About these data: all values are estimated by a machine-learned model of the named method and are neither calculated nor measured. Some random noise has been added.

ML-HSE06 | the defect in silicon made by adding one Ti atom in an interstitial position to a vacancy decorated with one As on adjacent substitutional sites | interstitial detachment energy (cost of moving the added interstitial far from the cluster, all species neutral) | 3.1 eV
In this work, the interstitial detachment energy (cost of moving the added interstitial far from the cluster, all species neutral) for one Pd atom in an interstitial position bound to a complex of one vacancy and one Se on adjoining lattice sites in germanium at the ML-HSE06 level is 2.9 eV.
In the case of In on a host lattice site and one Al atom in an interstitial position in adjacent positions in the Si lattice, the binding energy (drop in energy from two distant neutral defects to one neutral pair) from ML-HSE06 is 1.88 eV.
With ML-HSE06, the pairing energy (isolated neutral defects minus neutral pair, positive if bound) for the Zr-on-Si substitution immediately neighbouring interstitial Hf in Si (Fd-3m) is 1.7 eV.
In the ML-HSE06 description of an extra S atom between lattice sites added to the CV complex in germanium, the trapping energy (energy released when the neutral cluster binds one more neutral interstitial) is about 3.6 eV.
For Si with Mg at a site normally held by Si sitting right next to the Cu interstitial, the ML-HSE06 association energy (energy released on pairing, with all species neutral) is 1.7 eV.
The ML-HSE06 prediction for the neutral-pair binding energy (positive when the pair is more stable than its separate neutral parts) of a single H atom replacing Si directly beside Sn at a site normally held by Ge in SiGe (F-43m) is 0.6 eV.
In the case of a complex of Cl on a host lattice site and the P_Ge substitutional defect at nearest-neighbour separation in germanium, the complex binding energy (sum of the two neutral formation energies minus that of the neutral pair) from ML-HSE06 is 0.78 eV.
Applied to the BeMg3V cluster in silicon, ML-HSE06 gives the total binding energy (energy released on assembling the neutral cluster from isolated neutral defects) as 5.8 eV.
System: a single Li interstitial and substitutional Bi side by side in silicon; functional: ML-HSE06; pair binding strength (energy by which the neutral pair lies below its separate neutral constituents): 0.2 eV.
This section concerns a single F interstitial and an interstitial F atom side by side in Si, whose binding energy (energy released when two neutral defects form a neutral pair) in ML-HSE06 is about 1.21 eV.
This section concerns substitutional In on the Si site directly beside the Ge monovacancy in SiGe, ordered as zinc blende (the real alloy is random), whose neutral-pair binding energy (positive when the pair is more stable than its separate neutral parts) in ML-HSE06 is 1.93 eV.
In the case of interstitial Cu next to one vanadium atom in an interstitial position in SiGe, ordered as zinc blende (the real alloy is random), the defect binding energy (pair and separate parts all uncharged, positive means bound) from ML-HSE06 is about 0.67 eV.
The trapping energy (energy released when the neutral cluster binds one more neutral interstitial) that ML-HSE06 assigns to the vacancy-centred In3V cluster in Si after capturing Mo at an interstitial site is 1.8 eV.
Within the ML-HSE06 approximation, the defect-pair binding energy (all species neutral, positive for attraction) for substitutional Pd on the Si site as a nearest neighbour of interstitial N in SiGe (F-43m) takes the value 1.0 eV.
Note that the ML-HSE06 incremental interstitial binding energy for a vacant site bordered by one C in substitutional positions in silicon after capturing a single Cr interstitial (remark: all defects neutral) is about 3.53 eV.
With ML-HSE06, the binding energy (energy released when two neutral defects form a neutral pair) for a substitutional C atom directly beside one Nb atom in place of a host Ge atom in germanium is 1.6 eV.
The binding energy (cost of moving the two defects far apart, all species neutral) obtained with ML-HSE06 for the nearest-neighbour pair of the Hf_Ge substitutional defect and substitutional C on the Ge site in SiGe (F-43m) is 0.47 eV.
